Within ML-r²SCAN+U+rVV10, V4Cr2Hg3Br18 [Cmc21] is found to have a distance to the next valence band of its spin of 0.003 eV.
Cu3Ga2O12SrTa2 [Pn-3, No. 201] was studied in ML-DFT (r2SCAN), where its distance to the next valence band of its spin equals 0.000 eV.
Cu3In4O12Sr3 [I4/mcm, No. 140] was studied in ML-DFT (r2SCAN), where its distance to the next valence band of its spin equals 0.002 eV.
Ba2CeRb3Te6 [C2/m, No. 12] was studied in ML-r²SCAN+rVV10, where its distance to the next valence band of its spin equals 0.006 eV.